Values estimated by a neural network for known or invented materials (not calculations)

With ML-r2SCAN with HSE06 band edges, we obtain for a Cr_Mg center in Zn2MgO3 [Imm2] (at the chemical potential limit most favorable to the defect) (remark: further charges may be stable) a formation energy with Fermi level in mid gap of -0.01 eV. With ML-r2SCAN+rVV10, we obtain for amorphous Si15Ge10.7Hf7.7O66.7 (remark: a learned potential made the glass) a Young's modulus of 65 GPa. Calculations on P63/mmc Ru(0001) on C2/c GdNbO4(010) with ML-r2SCAN+rVV10 with HSE06 band edges (remark: this method failed a lab check; 4f levels left out) yield an electron barrier of 1.01 eV. Calculations on Au2GeCdScTe4 [C2/m] with ML-DFT-r2SCAN yield a predicted band gap of 0.00 eV. Calculations on Cu3CsO4 [P4/mmm] with ML-DFT-r2SCAN yield an electronic permittivity of 5.31. With ML-DFT-r2SCAN, we obtain for the (010) face of NpPa2K3N6 [C2/m] an ionization potential of 1.97 eV. Calculations on a single silicon impurity atom in In [P6/mmm] with ML-DFT-r2SCAN yield a heat of solution from its element of 1.12 eV. With ML-HSE06 on a learned potential's paths, we obtain for O vacancy hopping in TaPrO4 [C2/c] (ion charge: -2, path: the easiest) a migration barrier of 0.59 eV. Calculations on CaHf0.25Sn0.75O3/lead metastannate, pseudomorphic on SrZrO3(001) with an ML model of a dielectric-dependent hybrid + spin-orbit coupling (remark: this method failed a lab check) yield an electron barrier from the first layer into the second of -0.94 eV. With ML-r2SCAN+rVV10, we obtain for Ga2In4Mn2Se7S3 [C2] a mean lattice thermal conductivity with one isotope of each element at 300 K by the Boltzmann equation in r2SCAN of 2.95 W/(m K). With ML-r2SCAN+rVV10, we obtain for amorphous tin-germanium-tellurium (24 at.% Sn, 31 at.% Ge and 45 at.% Te) (remark: a learned potential made the glass) a Young's modulus of 30.2 GPa. Calculations on crystalline Al3Mo deposited on a-ZrO2 with ML-DFT-r2SCAN (remark: a learned potential made the glass; this method failed a lab check) yield an effective work function of 3.69 eV. Calculations on strontium zirconate (100) [Pm-3m] with an antimony selenide (100) [Pnma] overlayer with ML-r2SCAN+rVV10 with HSE06 band edges yield a valence offset (film less substrate) of 1.10 eV. With ML-DFT-r2SCAN, we obtain for a-SiO2/a-HfO2 (oxide layer: 50% P + 50% Zr) (remark: a learned potential made the glass; this method failed a lab check; the HfO2 is largely crystalline) a threshold shift of -0.293 V. Calculations on SrBaSb [F-43m] with ML-r2SCAN+rVV10, quasi-harmonic to first order yield a mean linear thermal expansion at 300 K by r2SCAN of 16.4 10⁻⁶/K. Calculations on largely disordered BeW deposited on a-HfO2, with 7 O/nm² at the interface with ML-DFT-r2SCAN (remark: a learned potential made the glass; this method failed a lab check) yield an effective work function of 4.28 eV.